Rough figures, taken from calculations and perturbed at random.

Approximate HSE06+SOC valence band offset E_v(first layer) − E_v(second layer) for the In0.1875Al0.8125As0.625Sb0.375/In0.5Al0.5As0.75Sb0.25 heterojunction grown on InP(110): about -0.2 eV.
Applied to a vertical BiOCl/CdI2 heterostructure of monolayers (remark: this method failed a lab check: barrier for holes), approximate r²SCAN+rVV10 with HSE06 band edges gives the valence band offset E_v(bottom layer) − E_v(top layer) as 1.72 eV.
For the migration barrier along [0 0 1] of interstitial Sb diffusion in zircon-type ZrSiO4 (I41/amd, -1 charge state), approximate r2SCAN yields 0.44 eV.
Method: approximate r²SCAN (VASP, relaxed, cutoff ev: 500, datasets: semicore); property: Φ_Bn shift; structure: the Ga_Si defect at film site 1 of Si/a-Ti0.50Si0.50 interface sample 3 (coordination environment: 4 Ti, 3 Si); value: about 0.02 eV.
In approximate HSE06, the migration energy in the (0 0 1) plane associated with interstitial Ca diffusion in 4H-SiC (P63mc, +2 charge state) is about 2.82 eV.
